Estimates, from a fitted model

Columns: ML-estimated resistivity ρ [μΩ·cm]; ML-estimated melting point [K]; ML-estimated Debye temperature Θ_D [K]
CeCrAs [Pnma]: 460 1733 271
V2Au: 49.5 1714 315
Fe2SeSm2: 255 1559 260
TlSb2: 142 571 133
TbInRh2: 15.3 1815 283
Ti3Pt7: 47.4 2027 319
HPt6S4: 56 1272 208
HfAsS: 168 1837 344
KRu2O6: 279 1185 320
Fe9N4: 167 1356 465
NdAl4Ge2As [R-3m]: 69 1250 332
NdAsPt3: 100 1673 216
Nd0.1La0.9: 89 1189 144
PrZr6 [Pm-3m]: 70 1634 243
Ga2Si: 20.3 584 339
Sr5Sn3Rh3: 98 1319 201